Properties predicted by machine learning (not simulated directly):

crystal, space group, functional, remark, result
stack of two Mn3TeCl7 monolayers, -, ML-r2SCAN+rVV10, this method failed a lab check, work of separation 0.223 J/m²
hexagonal FrZnF3, P63/mmc, "ML-HSE06, on the structure from r2SCAN", -, electronic permittivity in HSE06 2.46
NaAcBiH, P3m1, ML-r²SCAN, -, hole mass 0.65 m_e
orthorhombic Ca2Rh3Cu5, Cmc21, ML-r²SCAN, -, formation energy -0.15 eV/atom